Estimated by a model fitted to DFT

Ru migration by the interstitial mechanism in SiGe in F-43m (ordered zinc-blende, charge +2) was studied in ML-DFT-r2SCAN, where its migration barrier equals 1.25 eV.

Interstitial S diffusion in carborundum in #216 (3C, q=-2) was studied in ML-DFT-HSE06, where its migration barrier equals 1.87 eV.

Vacancy-assisted diffusion of substitutional Sr on Zn sites in zinc telluride (q=-2) was studied in ML-estimated DFT-r2SCAN, where its migration barrier equals 1.67 eV.

Co migration by the interstitial mechanism in CdTe in F-43m (zinc-blende, charge +3) was studied in ML-predicted DFT-HSE06, where its migration barrier equals 0.75 eV.

Interstitial Ni diffusion in lanthanum aluminium oxide in #167 (rhombohedral, q=0) was studied in surrogate DFT-HSE06, where its migration barrier equals 1.26 eV.

Within ML-estimated DFT-r2SCAN, vacancy-assisted diffusion of substitutional Ta on Ga sites in gallium sesquioxide in #12 (β-phase, q=-1) is found to have a migration barrier of 2.7 eV.

Vacancy-assisted diffusion of substitutional K on Co sites in cobalt metal in #194 (hcp) was studied in ML-DFT-r2SCAN, where its migration barrier equals 1.62 eV.

Within surrogate DFT-HSE06, vacancy-assisted diffusion of substitutional W on Si sites in elemental silicon (q=-1) is found to have a migration barrier of 1.97 eV.

Vacancy-assisted diffusion of substitutional Na on Al sites in aluminum(III) oxide in #167 (corundum, q=-5) was studied in estimated DFT-r2SCAN, where its migration barrier equals 2.4 eV.

Vacancy-assisted diffusion of substitutional N on O sites in hafnium(IV) oxide in #29 (polar orthorhombic, q=+1) was studied in ML-predicted DFT-r2SCAN, where its migration barrier equals 1.24 eV.

Vacancy-assisted diffusion of substitutional Cl on As sites in gallium monoarsenide (q=+3) was studied in estimated DFT-r2SCAN, where its migration barrier equals 2.36 eV.

Within ML-DFT-r2SCAN, interstitial Mo diffusion in germanium(IV) oxide in #152 (α-quartz, q=0) is found to have a migration barrier of 1.49 eV.

Ge migration by the interstitial mechanism in ZnSe in F-43m (zinc-blende, charge +2) was studied in ML-estimated DFT-r2SCAN, where its migration barrier equals 0.89 eV.

Interstitial C diffusion in aluminium nitride (q=0) was studied in ML-DFT-r2SCAN, where its migration barrier equals 1.84 eV.

Interstitial Na diffusion in yttrium oxide fluoride in #166 (rhombohedral, q=+1) was studied in ML-estimated DFT-HSE06, where its migration barrier equals 1.57 eV.

Vacancy-assisted diffusion of substitutional Te on O sites in strontium titanium trioxide in #140 (tetragonal, q=+2) was studied in ML-predicted DFT-r2SCAN, where its migration barrier equals 1.53 eV.

Vacancy-assisted diffusion of substitutional W on In sites in diindium trioxide in #206 (bixbyite, q=0) was studied in surrogate DFT-HSE06, where its migration barrier equals 3.27 eV.

Interstitial Ru diffusion in zirconium(IV) oxide in #137 (tetragonal, q=+3) was studied in estimated DFT-HSE06, where its migration barrier equals 2.67 eV.

Interstitial Li diffusion in GaInAs2 in #115 (ordered zinc-blende, q=+1) was studied in ML-estimated DFT-r2SCAN, where its migration barrier equals 0.53 eV.

Within surrogate DFT-r2SCAN, vacancy-assisted diffusion of substitutional P on Ta sites in elemental tantalum in #229 (bcc) is found to have a migration barrier of 1.23 eV.

Interstitial Pd diffusion in lanthanum sesquioxide in #164 (hexagonal, q=+2) was studied in ML-predicted DFT-r2SCAN, where its migration barrier equals 1.58 eV.

Within ML-predicted DFT-r2SCAN, vacancy-assisted diffusion of substitutional W on Be sites in beryllium monoxide in #186 (wurtzite, q=-1) is found to have a migration barrier of 2.67 eV.

Interstitial Br diffusion in zinc monosulfide in #216 (zinc-blende, q=-1) was studied in surrogate DFT-r2SCAN, where its migration barrier equals 0.64 eV.

Within surrogate DFT-HSE06, Ti migration by the interstitial mechanism in InP in F-43m (zinc-blende, charge 0) is found to have a migration barrier of 1.23 eV.